{"formula": "Au (001)/Ti-terminated Ti2AlC (0001) interface", "xc": "ML-r2SCAN+rVV10", "remark": "this method failed a lab check", "work of adhesion Wad (at most 2γ_metal) [J/m^2]": 2.77}
{"formula": "TiAl (101)/InTaO4 (010) interface", "xc": "ML-r2SCAN+rVV10", "remark": "this method failed a lab check", "work of adhesion Wad (at most 2γ_metal) [J/m^2]": 2.36}